The (0001) facet of La2Pd2S (lanthanum palladium sulfide) in P-3m1, trigonal was studied in ML-RPBE, where its RPBE E_ad(OOH) equals 2.36 eV.